Estimated by a model fitted to DFT

* TiAl (101) (P4/mmm) on a ZnSiO₃ (110) (C2/c) substrate: estimated r2SCAN+rVV10 (remark: this method failed a lab check: work of separation) work of separation (WoS) 1.86 J/m^2